Estimates, from a fitted model

# ML-estimated melting point [K]; ML-estimated atomic volume [Å³]; ML-estimated Youngs modulus [GPa]
Cr1.41Fe0.59O3 (R-3c) | 2100, 9.90, 249
TeBr2 | 490, 33.8, 19.0
LaI3O12 (P63/m) | 810, 15.65, 55
InCl3 | 680, 26.5, 20.0
DySnRu | 1700, 20.7, 137
TaC1.0098N0.0102 | 4100, 10.94, 513
ordered K0.5Na0.5Br | 920, 31.3, 23.4
F | 78, 15.15, 8.9
Cs5NaSb2 | 810, 45.3, 14.8
Li8MoO6 | 1400, 8.50, 158
LaP3 | 1500, 21.5, 87
Rb6ZrBeF12 | 990, 18.42, 35.8
As2Pt5 | 1300, 15.65, 113
Br2Pr | 1100, 32.8, 28.2
Rb2BaZn4GeS8 | 1300, 24.6, 53